Learned estimates of DFT results for known or invented materials (not simulated directly)

[ML-r2SCAN] Sn3Mo3W2N12 (Pm), (001) surface: work function Φ = 5.25 eV
[ML-r²SCAN+rVV10] Pnma CaSnO3(001) on Fm-3m PbS(110) (remark: this method failed a lab check): work of separation = 0.99 J/m2